Estimates for ideal, clean interfaces

Crystal; Functional; Remark; Ideal work of separation [J/m2]
cubic TmAu(110)/tetragonal TaO2(110) interface; ML-r2SCAN+rVV10; -; 2.3
fcc Rh(111)/cubic MgAu(110) interface; ML-r2SCAN+rVV10; -; 3.2
Cu(111) on Al-ended AlB2(0001) (aluminium diboride structure); ML-r2SCAN+rVV10; this method has passed no lab check, and failed one on pairs that react; 3.3
rhombohedral NaHoS2(10-14)/perovskite YScO3(001) interface; ML-r2SCAN+rVV10; -; 1.1
β-Mo2N(101)/monoclinic Ga4GeO8(001) interface; ML-r2SCAN+rVV10; this method failed a lab check: work of separation; 2.9
cubic LaZn(111)/L21 Co2FeSi(111) interface; ML-r2SCAN+rVV10; -; 3.4
orthorhombic Gd3NbO7(111)/tetragonal ZnCN2(110) interface; ML-r2SCAN+rVV10; -; 1.4
Fm-3m NbC(100) on Pm-3m YbIn(111); ML-r2SCAN+rVV10; -; 1.8